Learned estimates of DFT results.

With ML-r2SCAN, we obtain for amorphous Fe83B11Co6 (remark: a learned potential made the glass; the modulus is about 15% above a fully relaxed glass's) a Young's modulus of 157 GPa.
Calculations on a palladium-on-niobium antisite defect in Nb2Pd3Se8 [#55] with ML-r2SCAN with HSE06 band edges (remark: further charges may be stable) yield a transition level above valence band (0/-1) of 0.76 eV.
Calculations on a-(MgO)0.519(SiO2)0.265(ZrO2)0.159(Al2O3)0.058 with ML-r2SCAN (remark: a learned potential made the glass) yield a static dielectric constant of 10.2.
With ML-r2SCAN, we obtain for MgCd3Se4 [#121] (300 K) an isotopically pure lattice thermal conductivity of 5.0 W/(m K).
With ML-r2SCAN, we obtain for Sr2Sc3AgSn5Ir7 [#31] a shear modulus of 48.3 GPa.
With ML-r2SCAN, we obtain for the dilute limit of Rh doping in iridium (Ir) [#225] a heat of solution from its element of -0.09 eV.
With ML-r2SCAN+rVV10, we obtain for C10H13ClMo3O3P [#2] a formation energy of -0.36 eV/atom.
Calculations on AuRe on a HfO2 substrate with ML-r2SCAN (remark: a learned potential made the glass; this method failed a lab check) yield an effective work function of 4.54 eV.
With ML-r2SCAN+rVV10 with HSE06 band edges, we obtain for a Hf(0001)/BP(110) stack an electron barrier of 1.21 eV.
With ML-r2SCAN, we obtain for CaMg2PN [Imma] a bulk modulus of 80 GPa.
Calculations on Zn2SiO4(11-20) covered by SrNb4O6(001) with ML-r2SCAN+rVV10 (remark: this method failed a lab check) yield a work of separation of 1.48 J/m².
With ML-HSE06 + SOC, we obtain for the In0.3125Ga0.6875As0.75Sb0.25/In0.5Ga0.5As interface (substrate: InP(001)) (remark: this method failed a lab check) an electron barrier from the first layer into the second of -0.12 eV.
Calculations on BaIr2Ga3 [#12] with ML-r2SCAN yield a plasma frequency of 3.02 eV.
With ML-r2SCAN+rVV10, we obtain for KMgBr3 [Pnma] a hole mass of 2.42 m_e.
With ML-r2SCAN+U, we obtain for Ca4TiO5 [#63] an estimated band gap of 1.12 eV.
With ML-r2SCAN, we obtain for a (01-11)-oriented surface of Sc2SO6 [#150] a surface energy of 0.90 J/m2.
Calculations on BaZn4P26 [Pnma] (at 300 K) with ML-r2SCAN+rVV10 yield an isotopically pure lattice thermal conductivity of 2.30 W/(m K).
With ML-r2SCAN, we obtain for a (20-1)-oriented surface of strontium dialuminate (SrAl4O7) [#15] (from the bulk band edges) an ionization energy of 6.54 eV.
Calculations on a (110)-oriented surface of Y6HfS8 [#225] with ML-r2SCAN yield a work function of 2.66 eV.
Calculations on a neutral sulfur monovacancy in silicon disulfide (SiS2) [#58] (S-rich conditions) with ML-r2SCAN yield a formation energy of 2.25 eV.
Calculations on a-Ge11As29Se60 with ML-r2SCAN+D3 (remark: a learned potential made the glass) yield an estimated gap without tail states of 1.76 eV.
With ML-r2SCAN, we obtain for a (112)-oriented surface of Sc4NbN5 [#71] a surface energy of 1.52 J/m2.
Calculations on the BiAl0.5Sc0.5O3/SrSn0.75Ti0.25O3 interface (substrate: LaGa0.25In0.75O3(001)) with an ML model of a dielectric-dependent hybrid + SOC (remark: this method failed a lab check) yield an electron barrier from the first layer into the second of 0.81 eV.
Calculations on Al4IrOs [Cmmm] with ML-r2SCAN yield a formation energy of -0.66 eV/atom.
With ML-r2SCAN, we obtain for a (001)-oriented surface of ScPd2Si3 [#12] a surface energy of 1.29 J/m2.
Calculations on Al0.0625Ga0.9375N/In0.125Ga0.875N on GaN(0001) with ML-HSE06 + SOC (remark: this method failed a lab check) yield a hole barrier from the first layer into the second of -0.22 eV.
Calculations on the (111) surface of Fr2LiSbCl6 [Fm-3m] with ML-r2SCAN+rVV10 yield a surface energy of 0.25 J/m2.
With ML-r2SCAN, we obtain for a-SiO2/(Gd,Y)Ox/a-HfO2 (Gd:Y = 75:25 in the interlayer) (remark: a learned potential made the glass; this method failed a lab check; the HfO2 is largely crystalline) a threshold shift of -0.439 V.
Calculations on the YRh2/InGaAs2(110) interface with ML-r2SCAN with HSE06 band edges (remark: this method failed a lab check) yield an electron barrier of -0.17 eV.
With ML-r2SCAN, we obtain for the Be5Au/diamond(110) interface an interface energy of 3.05 J/m².
With ML-r2SCAN, we obtain for Y4Zn6Ag4Pd5Au4 [C2/m] a plasma frequency of 4.18 eV.
With ML-r2SCAN+U, we obtain for Ga2Fe5CuNi2O14 [#74] (300 K) an isotopically pure lattice thermal conductivity of 17.6 W/(m K).